strontium sulfide (100) (Fm-3m)/Rb2Se3 (110) (Cmc21) was studied in ML-r²SCAN+rVV10 (remark: this method failed a lab check), where its interfacial work of separation equals 0.3 J m-2.
Within ML-r²SCAN+rVV10, titanium carbide (100) (Fm-3m)/thorium monotelluride (110) (Pm-3m) (remark: this method failed a lab check) is found to have an interfacial work of separation of 1.9 J m-2.
Cmcm SrSn(010) on F-43m YPtSb(110) was studied in ML-r²SCAN+rVV10 (remark: this method failed a lab check), where its interfacial work of separation equals 1.2 J m-2.
Cu2HgGeS4 (001) (I-42m)/KTbS2 (10-14) (R-3m) was studied in ML-r²SCAN+rVV10 (remark: this method failed a lab check), where its interfacial work of separation equals 0.7 J m-2.